UCoSb (F-43m), temperature: 300 / ML-r2SCAN / isotope-pure κ<sub>ph</sub> at room temperature, averaged over directions (BTE, r2SCAN) 9 W/mK
Ba(110) on TiO2(110) (rutile structure) / ML-r2SCAN+rVV10 (remark: this method failed a lab check) / reversible work per unit area to separate the interface into two free surfaces 2.4 J/m²